{"compound": "Mg₂AgNi₂V₃O₁₂", "space_group": "I4₁/acd, no. 142", "method": "ML-r2SCAN+U", "elastic shear modulus [GPa]": 59}
{"compound": "Th3P4", "space_group": "I-43d", "method": "ML-DFT-r2SCAN", "estimated energy band gap [eV]": 0.52}
{"compound": "amorphous germanium-tellurium-sulfur (9 at.% Ge, 65 at.% Te and 26 at.% S)", "method": "ML-r2SCAN+rVV10", "remark": "a learned potential made the glass", "formation energy per atom (E_form) [eV atom⁻¹]": 0.03}
{"compound": "amorphous Sr89Al6Ge5 oxide", "method": "ML-r2SCAN+rVV10", "remark": "a learned potential made the glass", "modulus of elasticity [GPa]": 55}